# Surrogate-model predictions

ML-r2SCAN predicts that BaZn on amorphous ZrO2 (remark: a learned potential made the glass; this method failed a lab check) has an EWF of 3.55 eV.
ML-r2SCAN gives a crystalline W3YN4/amorphous zirconia gate stack (remark: a learned potential made the glass; this method failed a lab check) an EWF of 3.80 eV.
ML-r2SCAN predicts that a Rh3Zn/amorphous alumina gate stack (remark: a learned potential made the glass; this method failed a lab check) has an EWF of 4.56 eV.
ML-r2SCAN predicts that a Hf3Ti/amorphous zirconia gate stack, interfacial oxygen 7 nm⁻² (remark: a learned potential made the glass; this method failed a lab check) has an EWF of 3.56 eV.
ML-r2SCAN gives a crystalline Mo3VC4/amorphous zirconia gate stack (remark: a learned potential made the glass; this method failed a lab check) an EWF of 4.22 eV.
ML-r2SCAN predicts that an AuCu/amorphous hafnium silicate gate stack (remark: a learned potential made the glass; this method failed a lab check) has an EWF of 4.66 eV.
ML-r2SCAN gives an Au3La/amorphous alumina gate stack (remark: a learned potential made the glass; this method failed a lab check) an EWF of 3.77 eV.
ML-r2SCAN gives a crystalline Hf3NbN4/amorphous hafnium oxide gate stack, interfacial oxygen 2 nm⁻² (remark: a learned potential made the glass; this method failed a lab check) an EWF of 3.76 eV.
ML-r2SCAN predicts that Mg3Sn on amorphous ZrO2 with 4.5 O/nm² between them (remark: a learned potential made the glass; this method failed a lab check) has an EWF of 3.50 eV.
ML-r2SCAN predicts that largely disordered Ta3Nb on amorphous Al2O3 (remark: a learned potential made the glass; this method failed a lab check) has an EWF of 3.90 eV.
ML-r2SCAN predicts that a crystalline TcAlC2/amorphous zirconia gate stack, interfacial oxygen 7 nm⁻² (remark: a learned potential made the glass; this method failed a lab check) has an EWF of 4.00 eV.
ML-r2SCAN predicts that a crystalline OsRu/amorphous hafnium silicate gate stack, interfacial oxygen 7 nm⁻² (remark: a learned potential made the glass; this method failed a lab check) has an EWF of 6.03 eV.
ML-r2SCAN gives a Cr3Ru/amorphous zirconia gate stack (remark: a learned potential made the glass; this method failed a lab check) an EWF of 4.17 eV.
ML-r2SCAN predicts that BeSi3 on amorphous SiO2 (remark: a learned potential made the glass; this method failed a lab check) has an EWF of 3.95 eV.
ML-r2SCAN predicts that a Ru3Ni/amorphous silica gate stack (remark: a learned potential made the glass; this method failed a lab check) has an EWF of 4.41 eV.
ML-r2SCAN gives an Os3Ta/amorphous zirconia gate stack (remark: a learned potential made the glass; this method failed a lab check) an EWF of 4.29 eV.
ML-r2SCAN predicts that an InRu/amorphous silica gate stack (remark: a learned potential made the glass; this method failed a lab check) has an EWF of 4.01 eV.
ML-r2SCAN gives a crystalline RuZrN2/amorphous alumina gate stack, interfacial oxygen 7 nm⁻² (remark: a learned potential made the glass; this method failed a lab check) an EWF of 5.37 eV.
ML-r2SCAN gives a crystalline TaTiN2/amorphous silica gate stack (remark: a learned potential made the glass; this method failed a lab check) an EWF of 4.79 eV.
ML-r2SCAN gives a crystalline La3ScN4/amorphous zirconia gate stack, interfacial oxygen 4.5 nm⁻² (remark: a learned potential made the glass; this method failed a lab check) an EWF of 3.73 eV.
ML-r2SCAN gives a Co3Zn/amorphous zirconia gate stack (remark: a learned potential made the glass; this method failed a lab check) an EWF of 4.12 eV.
ML-r2SCAN gives a Ba3Ni/amorphous hafnium silicate gate stack (remark: a learned potential made the glass; this method failed a lab check) an EWF of 3.61 eV.
ML-r2SCAN predicts that a crystalline Tc3Pt/amorphous zirconia gate stack (remark: a learned potential made the glass; this method failed a lab check) has an EWF of 4.44 eV.
ML-r2SCAN predicts that a crystalline Mo3Pt/amorphous hafnium oxide gate stack, interfacial oxygen 7 nm⁻² (remark: a learned potential made the glass; this method failed a lab check) has an EWF of 4.83 eV.
ML-r2SCAN gives Mg3Be on amorphous ZrO2 (remark: a learned potential made the glass; this method failed a lab check) an EWF of 3.55 eV.
ML-r2SCAN gives a CoSr/amorphous hafnium silicate gate stack (remark: a learned potential made the glass; this method failed a lab check) an EWF of 3.65 eV.
ML-r2SCAN gives a GaLa/amorphous zirconia gate stack (remark: a learned potential made the glass; this method failed a lab check) an EWF of 3.55 eV.
ML-r2SCAN predicts that an AgPt/amorphous silica gate stack (remark: a learned potential made the glass; this method failed a lab check) has an EWF of 4.09 eV.
ML-r2SCAN gives a BiW/amorphous hafnium silicate gate stack (remark: a learned potential made the glass; this method failed a lab check) an EWF of 4.32 eV.
ML-r2SCAN predicts that largely disordered CrMg on amorphous ZrO2 (remark: a learned potential made the glass; this method failed a lab check) has an EWF of 3.52 eV.
ML-r2SCAN predicts that largely disordered Hf3Ni on amorphous SiO2 (remark: a learned potential made the glass; this method failed a lab check) has an EWF of 3.60 eV.
ML-r2SCAN gives an AgPt/amorphous hafnium silicate gate stack (remark: a learned potential made the glass; this method failed a lab check) an EWF of 4.49 eV.